HfO₂ with a VSi overlayer
functional: ML-r²SCAN
remark: a learned potential made the glass; this method failed a lab check
effective work function: 4.02 eV